Approximate values from a learned model for known or invented materials (not calculations).

KLaSe2 (R-3m), (01-15) surface by ML-r2SCAN => ionization energy 4.85 eV
Sn7In2Hf9S28 (C2), (101) facet by ML-r2SCAN+rVV10 => ionization energy 5.44 eV
C4H4O2 (P2_1), (001) facet by ML-r2SCAN+rVV10 => ionization energy 6.04 eV
lithium metasilicate (Cmc2_1), (100) facet by ML-r2SCAN => ionization energy 6.26 eV
ordered CaMg1.5Zn0.5P2 (C2/m), (401) facet by ML-r2SCAN => ionization energy 3.98 eV
PdNiSe2O6 (Cmmm), (021) facet by ML-r2SCAN+rVV10 => ionization energy 5.48 eV
beryllium ferrite (P4_122), (001) facet by ML-r2SCAN => ionization energy 5.71 eV
MgBaSe2 (Pnma), (211) facet by ML-r2SCAN+rVV10 => ionization energy 4.94 eV
InHg2AgS4 (I-42m), (001) facet by ML-r2SCAN => ionization energy 5.73 eV
TiCaCO5 (C2/c), (100) facet by ML-r2SCAN => ionization energy 6.85 eV
aluminium sulfide (I-42d), (110) facet by ML-r2SCAN => ionization energy 6.80 eV
MgSrTe2 (Pnma), (101) facet by ML-r2SCAN+rVV10 => ionization energy 4.88 eV
PdCuF4 (P2_1/c), (10-1) facet by ML-r2SCAN => ionization energy 6.85 eV
ordered Be2Si2.5Sn2.5O12 (Cc), (010) facet by ML-r2SCAN => ionization energy 7.52 eV
Cs8AuIn8Ga3 (R-3c), (01-18) surface by ML-r2SCAN => ionization energy 2.19 eV
Na5WSbSe8 (P-4), (110) surface by ML-r2SCAN+rVV10 => ionization energy 4.96 eV
MoLaO3 (R-3c), (01-12) facet by ML-r2SCAN => ionization energy 3.12 eV
ScCdKTe3 (Cmcm), (010) facet by ML-r2SCAN+rVV10 => ionization energy 3.15 eV
Fe7InP8O32 (P1), (2-31) facet by ML-r2SCAN+U => ionization energy 7.76 eV
YPr2LaK4Sb2S11 (P-1), (001) facet by ML-r2SCAN+rVV10 (remark: 4f levels left out) => ionization energy 4.30 eV
Hf4Ta2AgKO14 (Pc), (010) facet by ML-r2SCAN => ionization energy 6.15 eV
NiGeF6 (R-3), (01-12) facet by ML-r2SCAN+U => ionization energy 9.65 eV
Zn2OSe (I-42d), (102) facet by ML-r2SCAN => ionization energy 5.97 eV
Ga2SiS (I-42d), (110) facet by ML-r2SCAN+rVV10 => ionization energy 5.38 eV